Machine-learning estimates, not calculations

With ML-estimated HSE, we obtain for C on O's site next to W on Ga's site in beta-Ga2O3 in C2/m a binding energy (positive if they attract) (C_O(0) + W_Ga(0) → C_O–W_Ga(0)) of 1.54 eV.
Calculations on Bi on C's site next to Ge on Si's site in 4H-SiC in P63mc with ML-HSE yield a binding energy (positive if they attract) (Fermi level at the conduction band's bottom) of -0.03 eV.
Calculations on interstitial Co next to interstitial Fe in diamond cubic Si in Fd-3m with estimated HSE yield a binding energy (positive if they attract) (between neutral defects) of 0.34 eV.
With surrogate HSE, we obtain for Na on Hf's site next to Sn on Hf's site in monoclinic HfO2 in P21/c a binding energy (positive if they attract) (Na_Hf(-1) + Sn_Hf(0) → Na_Hf–Sn_Hf(-1)) of 0.33 eV.
With ML-predicted HSE, we obtain for the Ge$_{Ga}$-Ga$_{i}$ associate in GaN a binding energy (positive if they attract) (Fermi level at mid-gap) of -1.02 eV.